Hf8Mg3Zr4Ta3Al6 (I4/mcm), (110) surface / ML-r²SCAN / surface formation energy: 1.8 J/m²
TiN(001) on PbO(001) (litharge structure) / ML-r2SCAN+rVV10 with HSE06 band edges / n-SBH: 0.0 eV
orthorhombic Li₄Ca(BO₃)₂ (Pnnm) / ML-r²SCAN (remark: without LO-TO splitting) / top zone-centre optical mode: 1359 cm-1
amorphous Te-As-Se-Sb (37 at.% As, 10 at.% Se and 5 at.% Sb, balance Te) / an ML model of a learned potential / mass per unit volume: 5.3 g/cc
Li2HgSiTe4 (I-42m) / ML-r²SCAN / bulk modulus: 29 GPa
amorphous tin bismuth tungsten oxide (Bi/(Sn+Bi+W) = 0.35, W/(Sn+Bi+W) = 0.16) / ML-r²SCAN (remark: a learned potential made the glass) / DC dielectric constant: 19
AgZn2InS4 (I-42m), (102) surface / an ML model of the study of adsorption in HSE06+D4 (starting from r2SCAN+rVV10's structures) / E_ads(O) from HSE06+D4: 2.5 eV
Lu(SeO3)N (I4122) / ML-r²SCAN / ε_s: 10
amorphous Ga₀.₇La₀.₃O₁.₂₉N₀.₁₄/1L MoSe₂ interface / ML-r2SCAN with hybrid band edges (remark: a learned potential made the glass; this method failed a lab check) / electron tunneling barrier: 1.4 eV
amorphous HfZrON (35.4 at.% Hf, 3.1 at.% Zr, 30.8 at.% O and 30.8 at.% N) / ML-r2SCAN with HSE06's shift (remark: a learned potential made the glass; this method failed a lab check) / predicted Tauc gap: 3.2 eV
amorphous SiYScON (32.8 at.% Si, 4.58 at.% Y, 0.76 at.% Sc, 38.35 at.% O and 23.51 at.% N) / an ML model of a learned potential / mass per unit volume: 3.0 g/cc
monoclinic NaMg₂GaTe₄ (C2/m) / ML-HSE / predicted E_gap: 1.8 eV
rhombohedral Ru₅Rh₇(0001) slab (R3̄m) / an ML model of the study of adsorption in HSE06+D4 (starting from r2SCAN's structures) / E_ads(H) from HSE06+D4: -0.7 eV
BaRh2Ge2 (I4/mmm) / ML-r²SCAN / plasma frequency ω_p: 3.3 eV
monolayer WSi2N4 on TiC(100) / ML-r2SCAN+rVV10 / rigid work of separation: 0.4 J/m²
amorphous As7Se75Zr18 / ML-r2SCAN+rVV10 (remark: a learned potential made the glass) / modulus of elasticity in tension: 21 GPa